Approximate values from a learned model for materials that may not exist (not first-principles results):

Crystal & Symmetry & Functional & WF [eV] \\
\hline
(100)-oriented cubic Y4AsSe3 surface & Pm-3m & ML-r2SCAN+rVV10 & 2.69 \\